Rough figures, taken from calculations and perturbed at random.

In this work, the shift of the band offsets (In0.5Ga0.5P less GaAs) for the N-for-As or N-for-P substitution at the heterointerface of In₀.₅Ga₀.₅P on (001)-oriented GaAs (1.56×10¹⁴ cm⁻²) at the approximate DFT-r2SCAN level is about 0.01 eV.
For the shift of the band offsets (In0.25Ga0.75As less GaAs) of the B-for-Ga or B-for-In substitution at the heterointerface of In₀.₂₅Ga₀.₇₅As on (001)-oriented GaAs (0.78×10¹⁴ cm⁻²), approximate DFT-r2SCAN yields about 0.0 eV.
Result for interstitial O at the GaAs/Ge(001) interface (0.78×10¹⁴ cm⁻²) (remark: a nearly equal site gives another shift), approximate DFT-r2SCAN level, shift of the band offsets (GaAs less Ge): 0.04 eV.
Using approximate DFT-r2SCAN, we find that the shift of the band offsets (AlN less GaN) for B in place of Al or Ga at the interface of AlN on GaN(0001) (0.71×10¹⁴ per cm²) is about 0.03 eV.
Entry for the B-for-Ga or B-for-In substitution at the heterointerface of In₀.₅Ga₀.₅As on (001)-oriented InP (1.43×10¹⁴ cm⁻²): approximate DFT-HSE06 shift of the band offsets (In0.5Ga0.5As less InP) = -0.01 eV.
